Throughout this document, values are a machine-learned model's estimates of what the named functional would produce, not calculations or measurements. Some random noise has been added.

Within estimated HSE06, the pairing energy for neutral defects (energy cost of separating the pair) for Bi_O–As_O in tetragonal strontium titanium oxide (I4/mcm) comes to about 2.20 eV.
In the estimated HSE06 description of interstitial manganese trapped by a vacancy whose nearest neighbours include four Be in diamond-cubic Ge (remark: all defects neutral), the stepwise interstitial binding energy is 2.2 eV.
Estimated HSE06 predicts the binding energy (positive if they attract) (between neutral defects) for a defect pair of a Ge-site vacancy and Zr on the Si site in zinc-blende Si₀.₅Ge₀.₅ (F4̄3m, no. 216, ordered alloy phase) to be 2.9 eV.
Note on a layer of In(101) on a substrate of MoSi-terminated Mo$_{3}$Si(001) with an amount of zirconium equivalent to 0.92 ML sandwiched between them (remark: this method has passed no lab check, and failed one on pairs that react): relaxed separation work with estimated r2SCAN+rVV10 is 2.4 J/m².
Going by estimated HSE06, the Eb (neutral pair from neutral constituents, energy released on pairing) for the Cd-Nb pair (CdAl–NbAl) in B3 AlAs should be about 2.04 eV.
For the segregation energy (dopant energy at the best interface site minus that inside the semiconductor) for substitutional aluminum at the Si(001) face beneath a layer of ZrW$_{2}$ (relaxed from COD 1540828) (remark: an idealized interface), the estimated r2SCAN value is -1.2 eV.
[estimated HSE06] The E_b (isolated defects minus complex) for neutral defects for C on Ge's site next to interstitial Hf in zinc-blende SiGe (F-43m, an ordered alloy) is about 0.36 eV.
The minimum segregation energy (interface minus semiconductor interior, at the most favourable site) for an interstitial zinc atom at the buried interface of Y$_{5}$Ge$_{3}$ (Mn5Si3 type)-covered Si(111) (remark: an idealized interface), according to estimated r2SCAN, is about -2.2 eV.
With estimated HSE06, the neutral binding energy (referenced to the two isolated neutral defects, positive if pairing is favoured) for the first-neighbour pair formed by an adsorbed tungsten atom and the manganese adatom in monolayer WSe$_{2}$ is 2.67 eV.
Applied to one silver atom in an interstitial position bound to the As2V cluster in Si (silicon) (remark: all defects neutral), estimated HSE06 gives the interstitial-to-cluster binding energy as 3.66 eV.
Method: estimated r2SCAN; property: segregation energy (energy change on moving the dopant from inside the semiconductor to its most stable interface site); structure: one iron atom in an interstitial position at the interface of Si(110) with an overlayer of La$_{2}$Ni$_{3}$ (remark: an idealized interface); value: about -1.79 eV.
As for a layer of Au(111) on a substrate of TaSi$_{2}$(10$\bar{1}$1) with 5.4e14 chlorine atoms per square centimetre sandwiched between them (remark: not checked against measurements), the relaxed adhesion energy (work per area to split the interface, minimized over which surface keeps the impurity) with estimated r2SCAN comes out at 0.1 J/m².
We report the estimated HSE06 pairing energy (positive = bound) for neutral defects for N_Si–Ni_Si in zincblende SiGe (F-43m, #216, ordered alloy phase) as 1.26 eV.
